* monoclinic Mg₃SbP (P2₁/m, #11): ML-r2SCAN meta-GGA averaged LO-phonon energy ELO 32.5 meV
* Ba2(SiO3)F2 (Pbcn): ML-r2SCAN meta-GGA maximum phonon gap width Δω_max 260 1/cm
* orthorhombic Al₃Ga₄Sc₂ (Cmce, #64): ML-r2SCAN meta-GGA absorptive part of the interband relative permittivity at 1.25 eV 44.3
* orthorhombic BaMn₄SiSnO₁₂ (Imma, #74), at 300 K: ML-r2SCAN+U κL at 100 nm grain size 3.32 W/m-K
* I4/mmm MoSi2(001) on R-3c Ni3C(01-12): ML-r2SCAN+rVV10 shortest interatomic distance across the interface 2.10 Å
* orthorhombic CuSc₃O (Cmmm, #65): ML-r2SCAN+rVV10 absorptive part of the interband relative permittivity at 0.5 eV 43.1
* trigonal CuBaAsO₆ (P312, #149), at 300 K: ML-r2SCAN+U τ_median of heat-conducting phonons 10.7 ps
* monoclinic PdSrGe₂ (P2₁/m, #11): ML-r2SCAN meta-GGA minimum unscreened plasma energy over polarizations 2.79 eV
* orthorhombic GaIrTh (Pnna, #52): ML-r2SCAN meta-GGA light transmittance τv of a 10 nm layer 25.6 %
* monoclinic V₃Cr₂TlS₈ (Cm, #8): ML-r2SCAN+rVV10 elastic constant C33 121 GPa
* Rb2PtP2 (Cmcm): ML-r2SCAN+rVV10 shifted to the HSE06 gap double refraction for 589 nm light 1.52
* Mn8FeN3F17 (P-42m): ML-r2SCAN+U+rVV10 maximum Drude plasma frequency 0.73 eV
* hexagonal Ca₂Li (P6₃/mmc, #194): ML-r2SCAN meta-GGA Q_LSP (−ε′/ε″) at 633 nm 3.62
* BaCu2GeS4 (P3121), Fe on Cu's site: ML-DD-RSH-CAM (remark: further charges may be stable) (0/1+) charge transition level below the CBM 1.31 eV
* cubic magnesium iodide (Pa3̄, #205): ML-r2SCAN shifted to the HSE06 gap linear absorption coefficient (direct transitions, 589 nm) 0.0 per μm
* MgHgZn2Se4 (I-42m), interstitial H: ML-r2SCAN+rVV10, against HSE06's band edges deepest defect level measured from the nearest band edge 0.369 eV